Machine-learning estimates

## SrZrO3/BaHf0.75Sn0.25O3 on SrZr0.25Sn0.75O3(001)
an ML model of a dielectric-dependent hybrid + SOC results
remark: this method failed a lab check
valence-band offset (SrZrO3 minus BaHf0.75Sn0.25O3): 0.01 eV

## BaTe2(100)/Ba3As2O8(0001) interface
ML-r²SCAN+rVV10 with HSE06 band edges results
valence-band offset (BaTe2 minus Ba3As2O8): 3.35 eV

## Si0.90625Ge0.09375/Si on GaAs(110)
ML-HSE06 + SOC results
remark: this method failed a lab check
valence-band offset (Si0.90625Ge0.09375 minus Si): 0.06 eV

## Tm4Se3S3 (space group I213), neutral Tm vacancy, Tm-rich
ML-r²SCAN+rVV10 results
ΔE_f: 8.58 eV

## (010) RaBr2B6 surface (space group No. 43)
ML-r2SCAN results
surface energy per unit area: 0.49 J m-2

## amorphous Ta80Ba20 oxide
ML-r2SCAN results
remark: a learned potential made the glass
static relative permittivity ε_r: 17.4

## (0001) Y2PbSe2O8 surface (space group No. 166), from the bulk band edges
ML-HSE06 results
VBM depth below vacuum: 6.22 eV

## melt-quenched amorphous SnO2–SrO (92 mol% SnO2, 8 mol% SrO)
ML-r2SCAN results
remark: a learned potential made the glass
static relative permittivity ε_r: 14.4